Estimates, from a fitted model

Columns: ML-estimated bulk modulus [GPa]; ML-estimated thermal conductivity [W/m·K]; ML-estimated melting temperature [K]; ML-estimated volume per atom [Å³]
Mg3Sc2O5Se | 130 4.72 2109 12.9
K1.94Rb0.06V3O8 | 38 1.86 1052 15.8
Al(ClO3)3 | 22 2.78 444 14.0
AgSH | 26 0.73 633 16.5
H2MnO3 | 64 3.62 828 8.2
NdFeAsO0.95F0.05 | 100 3.47 1794 16.9
Na2Cd2In4Se9 | 32 1.21 1072 27
P4/mmm Pd0.3Ir1.7 | 320 115 2309 14.2
Rb3Al0.1Y0.9F6 | 33 1.18 1219 20
Zn2.61Sb9.39Pd4 | 80 15.2 882 23
Ru0.4Au0.6 | 200 30.5 1471 15.6
P4/mmm RbYbFe4As4 | 55 2.64 1442 19.3
Sc4.9In0.1S7 | 70 3.01 1914 21
Ti3As4 | 100 4.69 1607 17.6
Y2Zr2O7 pyrochlore | 170 2.18 2528 13.1
P63/mmc Ru2ReC | 330 27.6 2274 11.7
NaP3 | 19 3.14 738 23
P21/c CeW2O6 | 140 3.95 1889 12.9
NiO6 | 24 5.1 464 12.4
ordered ZrSn0.5Si0.5 | 120 22.8 2055 20
PrP12Pt4 | 160 6.9 1579 16.7
InN2 | 160 28.6 1285 11.8
Ca16TiAu6O27 | 110 2.23 1860 13.2
P6/mmm Sn0.96Ge0.04 | 50 30.8 499 28